These calculated values have been blurred a little, so none is exact.

In approximate r2SCAN+rVV10 with HSE06 band edges, the band offset VBM(Si3Ge) − VBM(CaF2) associated with tetragonal Si3Ge(112) [diamond structure (110)]/fluorite CaF2(110) is about 6.4 eV.
System: Al0.25Ga0.75As on GaAs(001) with Cu incorporated interstitially at the interface (1.56 x 10^14 cm^-2); functional: approximate DFT-HSE06; ΔE (main interface site → interstitial site in bulk Al0.25Ga0.75As): about 0.01 eV.
System: migration of the S interstitial in Ga2 O3 (C2/m, #12, β-phase, charge state 0); functional: approximate DFT-r2SCAN; upper-bound migration energy E_m parallel to the (2 0 -1) plane: about 1.58 eV.
Approximate DFT-r2SCAN ideal work of separation with unrelaxed surfaces for amorphous HfO2 with a Rh3Sn overlayer (remark: a learned potential made the glass): about 1.09 J/m^2.
Evaluating the relative energy of the most stable configuration found at 4.37 Å separation (q = 0, closest pair set to zero) for the Ge_Al-Zn_Al associate in Al1 N1 with approximate DFT-r2SCAN gives 0.3 eV.
